Machine-learning estimates, not calculations

We ran surrogate HSE06 on Au substituting for C complexed with an interstitial Li atom in 4H-carborundum and found that its binding energy (positive if they attract) (Au_C(0) + Li_i(+1) → Au_C–Li_i(+1)) is 0.9 eV.

We ran ML-predicted HSE06 on C substituting for O complexed with W substituting for Hf in m-hafnium(IV) oxide and found that its binding energy (positive if they attract) (C_O(+4) + W_Hf(+2) → C_O–W_Hf(+6)) is -0.85 eV.

We ran ML-estimated HSE06 on C substituting for O complexed with Se substituting for O in corundum (aluminum(III) oxide) (remark: shallow levels aren't counted) and found that its transition level above valence band (0/-1) is 4.51 eV.